Machine-learning estimates, not calculations

P4/nmm InBi(102) on Fm-3m Yb(110) / estimated r2SCAN+rVV10 / work of separation (WoS) 1.9 J/m^2
C(0001) (P63/mmc) covered by V(110) (Im-3m) / estimated r2SCAN+rVV10 / work of separation (WoS) 1.9 J/m^2
Al(100) (Fm-3m) covered by Fe4N(100) (Pm-3m) / estimated r2SCAN+rVV10 / work of separation (WoS) 4.08 J/m^2
YNi2(100) (Fd-3m) covered by Nb3B2(100) (P4/mbm) / estimated r2SCAN+rVV10 / work of separation (WoS) 4.24 J/m^2
SrMg2N2(10-11) (P-3m1) covered by ZrTe(10-11) (P-6m2) / estimated r2SCAN+rVV10 (remark: this method failed a lab check: work of separation) / work of separation (WoS) 1.3 J/m^2
ZnSnP2(110) (I-42d) covered by MgAu(110) (Pm-3m) / estimated r2SCAN+rVV10 (remark: this method failed a lab check: work of separation) / work of separation (WoS) 1.4 J/m^2
Zn(0001)/α-cristobalite-type SiO2(101) interface / estimated r2SCAN+rVV10 (remark: this method failed a lab check: a work of adhesion's change between two substrates) / interfacial cleavage energy 0.24 J/m^2
Zr2Se(100) (Pnnm) covered by Mo(100) (Im-3m) / estimated r2SCAN+rVV10 / work of separation (WoS) 3.03 J/m^2